Within ML-r2SCAN+rVV10, TlGaS2 [I4/mcm] (temperature: 300) is found to have an isotopically pure average lattice thermal conductivity at 300 K (r2SCAN, BTE) of 1.16 W/m-K. C3H10BaSO9P3 [P-1, triclinic] was studied in ML-r2SCAN+rVV10, where its effective mass (holes) equals 9.6 m₀. Within ML-r2SCAN, ScSbO4 [Cmmm, orthorhombic] is found to have an εs of 13.9. melt-quenched amorphous Si-Zr-O-N (cation ratio Si:Zr = 89:11, N/(N+O) = 0.05) was studied in ML-r2SCAN+rVV10 (remark: a learned potential made the glass), where its Young's modulus equals 74 GPa. Within ML-r2SCAN, Mg7Ru4O19 [C2/m, monoclinic] is found to have a compression modulus of 127 GPa. amorphous Si75Sr25 oxynitride with 25% N was studied in ML-r2SCAN (remark: a learned potential made the glass), where its εs equals 7.8. Cs2RbUF8 [I-4m2, tetragonal] was studied in ML-HSE06, where its clamped-ion dielectric permittivity ε(∞) equals 2.16. SrCa3Os8O24 [P-3m1, trigonal] was studied in ML-B3LYP (remark: without LO-TO splitting), where its maximum zone-center phonon frequency (no LO-TO splitting) equals 807 cm^-1. amorphous Si88Mg12 oxynitride with 22% N was studied in an ML model of a learned potential, where its specific mass equals 2.50 g/cc. Ti3Al(0001) grown on AgGaS2(101) was studied in ML-r2SCAN+rVV10 (remark: this method failed a lab check), where its work of separation equals 2.64 J m⁻². Within ML-r2SCAN, Rb2Y3Ga12BN2O21 [P-1, triclinic] is found to have a ΔEf of -2.25 eV/atom. Within ML-r2SCAN, TaFe2AlI2 [I4_1/amd, tetragonal] is found to have an estimated bandgap of 0.04 eV. Within ML-r2SCAN+rVV10, Na2Ta2WS6 [Cmc21] (temperature: 300) is found to have an isotopically pure average lattice thermal conductivity at 300 K (r2SCAN, BTE) of 7.4 W/m-K. Within ML-r2SCAN+rVV10 with HSE06 band edges, NiSi3P4(102) with a PaN(110) overlayer (remark: this method failed a lab check) is found to have an electron barrier height of 0.52 eV. Within ML-r2SCAN, amorphous Si67Al22V11 oxynitride with 21% N (remark: a learned potential made the glass) is found to have an estimated Eg including tail states of 2.44 eV. the (010) Rb2CaCl4 surface [Pbam, orthorhombic] was studied in ML-r2SCAN, where its ionization energy equals 6.54 eV. amorphous Hf92Y8 oxynitride with 49% N was studied in ML-r2SCAN+rVV10 (remark: a learned potential made the glass), where its gravimetric density equals 9.71 g/cc. C21H16NSP [P-1, triclinic] was studied in ML-r2SCAN+rVV10, where its effective mass (holes) equals 10.9 m₀. A neutral In vacancy in BaInSbTe [R3m] (In-rich) was studied in ML-r2SCAN+rVV10, where its E_f equals 2.07 eV. AuCd [Pmma] was studied in ML-r2SCAN, where its estimated bandgap equals 0.00 eV. PbAc2S4 [I-42d] was studied in ML-r2SCAN+rVV10, where its CBM effective mass equals 0.63 m₀. a ZnGa2O4(111)/Si(100) heterostructure, coincidence cell 2 was studied in ML-r2SCAN+rVV10 with HSE06 band edges, where its valence band discontinuity ΔEv (positive if higher in ZnGa2O4) equals -3.62 eV. Within ML-HSE06 on a learned potential's paths, Zn vacancy migration in Zn2P2O7 [C2/c, monoclinic] (ion charge: 2, path: the easiest) is found to have a migration energy of 0.88 eV. The (102) surface of Sc3MgCu2 [P4/mmm] was studied in ML-r2SCAN, where its adsorption energy E_ads of C at the r2SCAN level equals 0.90 eV.